Predictions of a model fitted to DFT.

tetragonal Ga$_{2}$Zr$_{2}$N (I4/mmm, no. 139) was studied in ML-vdW-DF-cx, where its volume equals 15.8 Å³ per atom.
Within ML-r2SCAN+rVV10, rhombohedral La$_{2}$KBr$_{2}$ (R$\bar{3}$m, no. 166) is found to have a volume of 38.1 Å³ per atom.
triclinic U$_{2}$ScTlO$_{8}$ (P$\bar{1}$, no. 2) was studied in ML-r2SCAN, where its volume equals 16.1 Å³ per atom.
Within ML-r2SCAN0, V4MoCr5 (P4/mmm) is found to have a volume of 12.7 Å³ per atom.
Within ML-r2SCAN+rVV10, CaBi2Cl2F3 (P-1) is found to have a volume of 22.0 Å³ per atom.
trigonal Zr$_{2}$HfN$_{2}$H (P$\bar{3}$m1, no. 164) was studied in ML-r2SCAN+rVV10, where its volume equals 11.9 Å³ per atom.
orthorhombic Hg$_{2}$AuRh$_{2}$Sc$_{3}$ (Pmm2, no. 25) was studied in ML-r2SCAN, where its volume equals 18.4 Å³ per atom.
tetragonal Ni$_{4}$GeAs (P4$_{2}$/n, no. 86) was studied in ML-PBEsol, where its volume equals 12.0 Å³ per atom.
tetragonal Ga$_{2}$Cr$_{3}$Nb (P4/nmm, no. 129) was studied in ML-r2SCAN, where its volume equals 14.8 Å³ per atom.
tetragonal Ga$_{2}$CuSbTe$_{4}$ (I$\bar{4}$2m, no. 121) was studied in ML-r2SCAN+rVV10, where its volume equals 30.8 Å³ per atom.
tetragonal In$_{2}$ZnSiN$_{4}$ (I$\bar{4}$2m, no. 121) was studied in ML-r2SCAN, where its volume equals 12.6 Å³ per atom.
Within ML-r2SCAN, rhombohedral YLiS$_{2}$ (R$\bar{3}$m, no. 166) is found to have a volume of 20.3 Å³ per atom.
Within ML-r2SCAN+U, Ca2MoO4 (P21/c) is found to have a volume of 12.7 Å³ per atom.
Within ML-r2SCAN+rVV10, trigonal Sr$_{2}$SCl$_{2}$ (P$\bar{3}$m1, no. 164) is found to have a volume of 29.0 Å³ per atom.
Within ML-r2SCAN, orthorhombic Al$_{3}$Ca$_{2}$PdIr$_{3}$ (Amm2, no. 38) is found to have a volume of 17.8 Å³ per atom.
Within ML-r2SCAN, cubic Cd$_{3}$Ni$_{2}$Zr (Fd$\bar{3}$m, no. 227) is found to have a volume of 17.2 Å³ per atom.
Within ML-r2SCAN, Tc4N (P2/m) is found to have a volume of 12.7 Å³ per atom.
monoclinic Cu$_{2}$ReMg (Cm, no. 8) was studied in ML-r2SCAN, where its volume equals 14.1 Å³ per atom.
BaLa5Te6 (C2/m) was studied in ML-r2SCAN+rVV10, where its volume equals 34.7 Å³ per atom.
Within ML-r2SCAN+rVV10, monoclinic HfRb$_{2}$I$_{2}$Br$_{4}$ (C2/m, no. 12) is found to have a volume of 36.1 Å³ per atom.
monoclinic Fe$_{2}$TlLiBr$_{8}$ (C2/m, no. 12) was studied in ML-r2SCAN+U+rVV10, where its volume equals 31.8 Å³ per atom.
monoclinic Sc$_{3}$ErHo$_{3}$H$_{15}$ (Cm, no. 8) was studied in ML-r2SCAN, where its volume equals 9.89 Å³ per atom.
hexagonal ZrLu$_{3}$N$_{4}$ (P6$_{3}$/mmc, no. 194) was studied in ML-r2SCAN, where its volume equals 13.1 Å³ per atom.
Within ML-r2SCAN, trigonal MgVTiP (P$\bar{3}$m1, no. 164) is found to have a volume of 16.3 Å³ per atom.